Learned estimates of DFT results for known or invented materials:

Ba5Re3O15(NO3) (space group P63cm) / ML-HSE06 hybrid DFT / predicted E_gap: 3.9 eV
monoclinic ordered Mg0.5Zn0.5Se (space group Cm, no. 8), iodine substitutional on selenium / ML-r2SCAN+rVV10 with HSE06 band edges (remark: further charges may be stable) / E(1+/0) - E_VBM: 2.9 eV
orthorhombic RbTlSnS3 (rubidium thallium tin sulfide) (space group Cmcm, no. 63) / ML-HSE06 with spin-orbit coupling where it matters, over all directions / average electron effective mass: 0.5 m_e
Zr7NbSb4N4 (space group Fm-3m) / ML-DFT (PBEsol) / G: 62 GPa
triclinic As1 Rb1 Sb3 Sc1 Te8 (space group P1, no. 1) / ML-r2SCAN and r2SCAN+rVV10 / ε(0): 29
glassy Ti–Si–La–O (16 at.% Ti, 9.8 at.% Si, 9.1 at.% La and 65.2 at.% O) / ML-r2SCAN meta-GGA (remark: a learned potential made the glass) / form. energy: -3.2 eV atom⁻¹
trigonal barium metavanadate (BaV2O6) (space group P-31m, no. 162) / ML-r2SCAN meta-GGA / optical permittivity ε_opt: 5.7
glassy Si–Li–P–B–O (19.6 at.% Si, 6.2 at.% Li, 5.8 at.% P, 4.7 at.% B and 63.8 at.% O) / ML-r2SCAN with HSE06's shift (remark: a learned potential made the glass; this method failed a lab check) / predicted Tauc bandgap Eg: 7.5 eV
glassy AsTe9 / ML-r2SCAN+D3 (remark: a learned potential made the glass) / form. energy: 0.1 eV atom⁻¹
(100)-oriented monoclinic Al1 Li7 O10 Sb2 surface (space group P2/c, no. 13) / ML-r2SCAN meta-GGA / ionisation energy: 5.8 eV
tetragonal RbEuSb (rubidium europium antimonide) (space group P4/nmm, no. 129) / ML-r2SCAN+rVV10 / average electron effective mass: 0.6 m_e
monoclinic Bi1 Ga1 Hf2 O16 Ti4 (space group P2, no. 3) / ML-r2SCAN+rVV10 / average electron effective mass: 1.7 m_e
glassy WSiP (atomic ratio W:Si:P = 47:17:36) / ML-r2SCAN meta-GGA (remark: a learned potential made the glass) / energy of formation from the elements: 0.0 eV atom⁻¹
TlI(010) [Cmcm]/LaYO3(001) [Pnma] stack / ML-r2SCAN+rVV10 (remark: this method failed a lab check) / ideal work of separation: 0.6 J/m2
glassy Y–La–Hf–O–N (18.9 at.% Y, 16.3 at.% La, 8.8 at.% Hf, 27.5 at.% O and 28.6 at.% N) / ML-r2SCAN with HSE06's shift (remark: a learned potential made the glass; this method failed a lab check) / predicted Tauc bandgap Eg: 2.9 eV
glassy GaTeSe (atomic ratio Ga:Te:Se = 14:57:29) / ML-r2SCAN+rVV10 (remark: a learned potential made the glass) / energy of formation from the elements: -0.1 eV atom⁻¹
monoclinic H25C28N5O8 (space group Pm, no. 6) / ML-r2SCAN+rVV10 / effective mass of a hole (m*h): 9 m_e
Pt4BeGe2Sn (space group P21), (10-1) surface / ML-DFT (PBEsol) / surface formation energy: 1.1 J/m2
Co8Si3Ni21As3 (space group P4/mmm) / ML-r2SCAN meta-GGA / ħω_p (r²SCAN): 2.8 eV
orthorhombic vanadium(II) oxide (VO) (space group Pnnm, no. 58) / ML-r2SCAN+rVV10, quasi-harmonic to first order / average linear CTE at 300 K (r2SCAN): 8 ppm/K
orthorhombic Ni6 Si5 V1 (space group Immm, no. 71) / ML-r2SCAN meta-GGA / G: 82 GPa
monoclinic K2Cr3Te6 (potassium chromium telluride) (space group C2/m, no. 12), (20-1) surface plane / ML-RPBE / Ead of N using RPBE: 1.4 eV
tetragonal Au13 Fe3 Pd2 Sn3 Zn3 (space group I4mm, no. 107) / ML-r2SCAN meta-GGA / formation energy: -0.1 eV atom⁻¹
hexagonal indium trifluoride (InF3) (space group P6_322, no. 182) / ML-r2SCAN meta-GGA / G: 31 GPa